Surrogate-model predictions

According to estimated DFT-HSE06, a pair made of the potassium interstitial and the nitrogen interstitial (K<sub>i</sub>–N<sub>i</sub>) in orthorhombic hafnium dioxide (space group Pca2<sub>1</sub>, No. 29) (remark: shallow levels aren't counted) has a (2+/3+) level relative to the valence band maximum of 1.75 eV.
According to surrogate DFT-HSE06, Cl on O's site next to Nb on Zr's site in monoclinic ZrO2 (space group P21/c) (remark: shallow levels aren't counted) has a (-/0) level relative to the valence band maximum of 4.93 eV.
According to estimated DFT-HSE06, a pair made of substitutional zirconium on the aluminum site and the chromium interstitial (Zr<sub>Al</sub>–Cr<sub>i</sub>) in wurtzite aluminium nitride (remark: shallow levels aren't counted) has a (0/+) level relative to the valence band maximum of 4.23 eV.